Estimates for ideal, clean interfaces

## tetragonal ZnSnAs2 (110) on tetragonal Cu2CdSiTe4 (110)
ML-estimated r2SCAN+rVV10 results
work of separation: 0.82 J/m²

## tetragonal WSi2 (001) on MAX-phase Ti2GaN (0001)
ML-estimated r2SCAN+rVV10 results
work of separation: 4.77 J/m²

## hexagonal AuSn (10-10) on hexagonal Li3As (0001)
ML-estimated r2SCAN+rVV10 results
remark: this method failed a lab check: work of separation
work of separation: 0.92 J/m²

## cubic ZrRh3 (110) on cubic V3Si (110)
ML-estimated r2SCAN+rVV10 results
work of separation: 6.36 J/m²

## hexagonal VB2 (10-12) on tetragonal Ta2Si (101)
ML-estimated r2SCAN+rVV10 results
work of separation: 4.52 J/m²

## hexagonal Pt2B (0001) on fcc Au (110)
ML-estimated r2SCAN+rVV10 results
work of separation: 2.92 J/m²

## tetragonal AlInAs2 (100) [zincblende (110)] on loellingite FeAs2 (101)
ML-estimated r2SCAN+rVV10 results
work of separation: 1.37 J/m²

## D022 NbGa3 (001) on hexagonal Ti (0001)
ML-estimated r2SCAN+rVV10 results
work of separation: 3.95 J/m²

## P63/mmc Ti2GaN(0001) on F-43m ZnS(111)A
ML-estimated r2SCAN+rVV10 results
remark: this method failed a lab check: work of separation
work of separation: 2.72 J/m²

## monoclinic Ta2O5 (100) on palmierite-type Sr3V2O8 (0001)
ML-estimated r2SCAN+rVV10 results
work of separation: 0.92 J/m²

## orthorhombic SrCaSi (100) on hexagonal perovskite Ba5Ta4O15 (0001)
ML-estimated r2SCAN+rVV10 results
work of separation: 1.13 J/m²

## P21 Te2O5(100) on F-43m SiC(110)
ML-estimated r2SCAN+rVV10 results
work of separation: 2.23 J/m²

## tetragonal GeO2 (100) on cubic CuI (110)
ML-estimated r2SCAN+rVV10 results
work of separation: 0.41 J/m²

## rutile RuO2 (110) on cubic Li2Se (110)
ML-estimated r2SCAN+rVV10 results
remark: this method failed a lab check: work of separation
work of separation: 1.13 J/m²

## TiAl (101) coating on calcite-type CaCO3 (10−14)
ML-estimated r2SCAN+rVV10 results
remark: this method failed a lab check: a work of adhesion's change between two substrates
work of separation: 0.96 J/m²

## trigonal Te (10-10) on rhombohedral Ca2PI (10-14)
ML-estimated r2SCAN+rVV10 results
work of separation: 0.62 J/m²

## Pm-3m YAg(111) on Pm-3m CuAu3(111)
ML-estimated r2SCAN+rVV10 results
work of separation: 3.25 J/m²

## cubic ErSb (100) on fcc Pt (110)
ML-estimated r2SCAN+rVV10 results
work of separation: 3.19 J/m²

## cubic MgAg (100) on monoclinic Ba3P14 (010)
ML-estimated r2SCAN+rVV10 results
remark: this method failed a lab check: work of separation
work of separation: 0.72 J/m²

## hexagonal NbN (10-11) on rock-salt LiI (100)
ML-estimated r2SCAN+rVV10 results
remark: this method failed a lab check: work of separation
work of separation: 0.92 J/m²

## cubic RuAl (100) on SiO2 (001) (I-42d)
ML-estimated r2SCAN+rVV10 results
remark: this method failed a lab check: work of separation
work of separation: 2.32 J/m²

## rhombohedral Ba3As2O8 (0001) on rhombohedral Sb2Te3 (0001)
ML-estimated r2SCAN+rVV10 results
work of separation: 0.25 J/m²

## fcc Pd (100) on antifluorite Li2O (111)
ML-estimated r2SCAN+rVV10 results
remark: this method failed a lab check: work of separation
work of separation: 1.02 J/m²

## hexagonal AuSn (10-10) on B2 TbMg (100)
ML-estimated r2SCAN+rVV10 results
work of separation: 2.7 J/m²